# Machine-learning estimates for real and hypothetical materials (not simulated directly)

| Formula | Symmetry | Case | Functional | Remark | Result |
|---|---|---|---|---|---|
| amorphous Si85Ti9Sn6 oxynitride with 33% N | - | - | an ML model of a learned potential | - | density 2.79 g/cm³ |
| MgCu2GeSe4(1 1 0) slab | I-4, no. 82 | - | an ML model of the study of adsorption in HSE06+D4 (starting from r2SCAN+rVV10's structures) | - | adsorption energy of S by HSE06+D4 -0.07 eV |
| La4LiBiS8 (lanthanum lithium bismuth sulfide) | R3m, no. 160 | - | ML-r2SCAN+rVV10 | without LO-TO splitting | highest zone-center phonon 324 cm-1 |
| CuAlSe2(110) (I-42d) on Au(111) (Fm-3m) | - | - | ML-r2SCAN+rVV10 | this method failed a lab check | work of separation 1.04 J/m² |
| β-Al0.5In0.25Ga1.25O3/β-Al1.5In0.25Ga0.25O3 interface on β-In0.25Ga1.75O3(010) | - | - | an ML model of a dielectric-dependent hybrid with spin–orbit coupling | this method failed a lab check | hole barrier from the first layer into the second 0.29 eV |
| Os(0001) coating on BaO-terminated BaZrO3(001) | - | - | ML-r2SCAN+rVV10 with HSE06 band edges | - | electron barrier 2.42 eV |
| a-Co47Cr35Si4B14 | - | - | ML-r2SCAN | a learned potential made the glass | formation energy 0.15 eV/atom |
| Ba2LuFeO6 (barium lutetium iron oxide) | Fm-3m, no. 225 | - | ML-r2SCAN+U | - | shear modulus 93 GPa |
| Ti3NbC4 (titanium niobium carbide) | I4/mmm, no. 139 | (1 0 1) face | ML-r2SCAN | - | surface energy 3.06 J/m2 |
| HgCdTe2 (mercury cadmium telluride) | P4_2/m, no. 84 | - | ML-r2SCAN+rVV10 | - | electron effective mass 0.31 m_e |
| monolayer Bi2Se3 on Os(0001) | - | - | ML-r2SCAN+rVV10 | - | unrelaxed work of separation 2.55 J/m² |
| Ga0.75Al0.25N/Al0.625In0.375N interface on Al0.625Ga0.375N(0001) | - | - | ML-HSE06 with spin–orbit coupling | this method failed a lab check | hole barrier from the first layer into the second -0.30 eV |
| K2Fe4O7 (potassium iron oxide) | P-31m, no. 162 | - | ML-r2SCAN | without LO-TO splitting | highest zone-center phonon 712 cm-1 |
| β-Ga1.5In0.5O3/β-Ga1.75Al0.25O3 interface on β-Ga2O3(010) | - | - | an ML model of a dielectric-dependent hybrid with spin–orbit coupling | this method failed a lab check | hole barrier from the first layer into the second 0.02 eV |
| MoS2(0001) (R3m) covered by SiC2N4(110) (Pn-3m) | - | - | ML-r2SCAN+rVV10 with HSE06 band edges | - | valence offset (film less substrate) -2.01 eV |
| MgLaNaTeO6 | P2_1/m, no. 11 | - | ML-r2SCAN | - | predicted band gap 3.80 eV |